# A fitted model's guesses for possibly hypothetical materials (not calculations)

Compound; Space group; Method; Result
AgCu2F5; Cmcm, #63; ML-DFT (r2SCAN); C13 47 GPa
In2CoGe2PdRh2; R-3m, #166; ML-DFT (r2SCAN); imaginary dielectric function ε2 (interband only) at 1.25 eV 23
Cd10Cu5Mo2W3O30; P2, #3; ML-r²SCAN+U and HSE06; ionic dielectric constant 17
TaNbTl6Te4Se2S2; Fmm2; ML-r²SCAN+rVV10; energy of the next conduction band above the lowest one 0.1 eV
TaIr5Pd4; P4/mmm; ML-DFT (r2SCAN); optical absorption per unit volume of a small spherical particle in water between 400 and 700 nm 11 μm²/μm³
SrLaAgSe3; C2/m, #12; ML-r²SCAN+rVV10 shifted to the HSE06 gap; estimated optical absorption onset relative to Eg 0.67 eV
FeCo2B4; Immm, #71; ML-DFT (r2SCAN); bulk-to-shear modulus ratio 1.7
Sc3RuIr2; P-3m1; ML-DFT (r2SCAN); Fermi-level density of states 0.33 per eV per atom